ML estimates for materials that may not exist

Compound  Symmetry  Functional  Spectral position of the reflectivity minimum [nm]
Y4AsP3  Cmmm  ML-r2SCAN  481
Ca3Pt4Sn2  Immm  ML-r2SCAN  453
monoclinic Y$_{4}$S$_{3}$  C2/m  ML-r2SCAN  460
CaLa3Co  Pm-3m  ML-r2SCAN  522
orthorhombic Ta$_{4}$SiB$_{3}$F$_{2}$  Pmc2$_{1}$  ML-r2SCAN  485
tetragonal Re$_{6}$Hf$_{2}$Y  I4$_{1}$/amd  ML-r2SCAN  476
orthorhombic NiIn$_{3}$Zn$_{6}$Mg$_{6}$Ba$_{3}$  Amm2  ML-r2SCAN  530
tetragonal Hf$_{3}$Si$_{2}$Ni  P4/mmm  ML-r2SCAN  467
monoclinic IrLa$_{4}$Te$_{2}$S  P2/m  ML-r2SCAN+rVV10  679
HfNb7VC9  C2/m  ML-r2SCAN  461
orthorhombic Ga$_{10}$PtLa$_{2}$  Pmm2  ML-r2SCAN  503
Ca2NbIr3  P63/mmc  ML-r2SCAN  494
tetragonal IrRhVMg  P4mm  ML-r2SCAN  463
tetragonal La$_{3}$Al$_{4}$Co$_{2}$Ge$_{2}$Pd$_{3}$  P4/mbm  ML-r2SCAN  510
TaIrAu2  I-4m2  ML-r2SCAN  593
tetragonal Ca$_{3}$Sr$_{4}$  I4/mmm  ML-r2SCAN  465